ML estimates for known or invented materials

crystal	method	remark	result
Co91Sc9 metallic glass	ML-r2SCAN meta-GGA	a learned potential made the glass; the modulus is about 15% above a fully relaxed glass's	elastic modulus (E) 142 GPa
Al3Sc(111) on top of MgTiO3(0001)	ML-r2SCAN+rVV10 with HSE06 band edges	-	n-type SBH 0.9 eV